Estimates from a network trained on simulations for real and hypothetical materials

compound; space group; theory; position of the reflectivity dip [nm]
Y₂MgSnN; #123; ML-r²SCAN; 593
Sr₂LaAu₃; #65; ML-r²SCAN; 421